These calculated values have been blurred a little, so none is exact

[approximate HSE06] 4H-SiC (space group P6₃mc, No. 186), gallium–scandium defect pair (Ga_Si–Sc_Si): binding energy (positive if they attract) (Ga_Si(-1) + Sc_Si(-1) → Ga_Si–Sc_Si(-2)) = -0.43 eV
[approximate HSE06] GaN, zinc–beryllium defect pair (Zn_Ga–Beᵢ): binding energy (positive if they attract) (Zn_Ga(-1) + Be_i(+2) → Zn_Ga–Be_i(+1)) = 1.17 eV